Neural-network predictions for possibly hypothetical materials:

monoclinic La<sub>8</sub>Ta<sub>7</sub>PO<sub>32</sub> (space group Pc, no. 7) by ML-r²SCAN => incompressibility 135 GPa